Surrogate-model predictions

Crystal & Space group & System & Method & Pair binding energy (Sn$_{Ga}^{+1}$ + W$_{Ga}^{+3}$ -> (Sn$_{Ga}$–W$_{Ga}$)$^{+4}$, > 0 is attractive) [eV] \\
\hline
beta-Ga2O3 & C2/m & Sn on Ga's site next to W on Ga's site & ML-estimated hybrid DFT (HSE06) & -1.04 \\